Surrogate-model predictions

cubic YAg(110) on tetragonal HfH₂(101) by estimated r²SCAN+rVV10 -> interface separation energy 2 J/m2
Sr(001) on Zr-ended CaZrO3(010) (orthorhombic perovskite structure) by estimated r²SCAN+rVV10 (remark: this method failed a lab check: a work of adhesion's change between two substrates) -> work of interfacial separation per unit area 1.2 J/m2
cubic Nb₃Pt(110) on tetragonal VNi₃(001) by estimated r²SCAN+rVV10 -> interface separation energy 4.6 J/m2
film of Sr(111) on polar orthorhombic hafnia-type HfO₂(110) by estimated r²SCAN+rVV10 (remark: this method failed a lab check: a work of adhesion's change between two substrates) -> work of interfacial separation per unit area 1.5 J/m2
cubic TiIr₃(111) on cubic BaMoO₃(111) by estimated r²SCAN+rVV10 -> interface separation energy 4.1 J/m2
Im-3m Nb(110) on Cmcm Sr2Ta2O7(010) by estimated r²SCAN+rVV10 (remark: this method failed a lab check: work of separation) -> interface separation energy 1.5 J/m2
cubic HoTl(110) on rhombohedral Ni₃C(101̄4) by estimated r²SCAN+rVV10 -> interface separation energy 3.5 J/m2
cubic CdO(100) on orthorhombic Cs₂P₃(111) by estimated r²SCAN+rVV10 -> interface separation energy 0.4 J/m2
cubic SrTl(110) on orthorhombic CaSnO₃(001) by estimated r²SCAN+rVV10 (remark: this method failed a lab check: work of separation) -> interface separation energy 2 J/m2
cubic ZrIr₃(111) on rhombohedral Sb(0001) by estimated r²SCAN+rVV10 -> interface separation energy 2.2 J/m2
cubic PrHg(111) on tetragonal TiAl₃(101) by estimated r²SCAN+rVV10 -> interface separation energy 2.5 J/m2
tetragonal NbPd₃(001) on orthorhombic ScGe₂(001) by estimated r²SCAN+rVV10 -> interface separation energy 3.5 J/m2
Cmc21 SrBi2Ta2O9(100) on P63/mmc MoS2(0001) by estimated r²SCAN+rVV10 -> interface separation energy 0.3 J/m2
film of Zr(0001) on YB₂(101̄1) by estimated r²SCAN+rVV10 (remark: this method has passed no lab check, and failed one on pairs that react) -> work of interfacial separation per unit area 3.2 J/m2
film of Cu₃Au(111) on corundum-type Ga₂O₃(112̄0) by estimated r²SCAN+rVV10 (remark: this method failed a lab check: a work of adhesion's change between two substrates) -> work of interfacial separation per unit area 1.2 J/m2
tetragonal Pt₂Si(100) on monoclinic Al₂O₃(100) by estimated r²SCAN+rVV10 (remark: this method failed a lab check: work of separation) -> interface separation energy 0.5 J/m2
cubic LaRh₂(100) on cubic TbHg(110) by estimated r²SCAN+rVV10 -> interface separation energy 2.9 J/m2
P63/mmc Be(10-10) on Pnma LaAsTe(101) by estimated r²SCAN+rVV10 (remark: this method failed a lab check: work of separation) -> interface separation energy 1 J/m2
orthorhombic Ga(111) on cubic LiAlGe(110) by estimated r²SCAN+rVV10 (remark: this method failed a lab check: work of separation) -> interface separation energy 1.4 J/m2
tetragonal CuAl₂(110) on hexagonal YCo₅(0001) by estimated r²SCAN+rVV10 -> interface separation energy 4.7 J/m2
cubic NbFeSb(110) on orthorhombic BeAl₂O₄(100) by estimated r²SCAN+rVV10 -> interface separation energy 1.4 J/m2
Im-3m Fe(110) on I4/m Ti4O5(100) by estimated r²SCAN+rVV10 -> interface separation energy 3.5 J/m2
film of Tl(0001) on HfGeO₄(001) by estimated r²SCAN+rVV10 (remark: this method failed a lab check: a work of adhesion's change between two substrates) -> work of interfacial separation per unit area 0.5 J/m2
cubic LaMg₃(111) on tetragonal CaHCl(001) by estimated r²SCAN+rVV10 (remark: this method failed a lab check: work of separation) -> interface separation energy 0.3 J/m2